monoclinic C18H17ClFNOSe in P2_1 was studied in ML-r²SCAN+rVV10 shifted to the HSE06 gap, where its estimated absorption onset energy minus bandgap equals 0.041 eV.

trigonal ordered Li0.5Rb1.5CuF4 in P-3m1 was studied in ML-r²SCAN shifted to the HSE06 gap, where its estimated absorption onset energy minus bandgap equals 0.026 eV.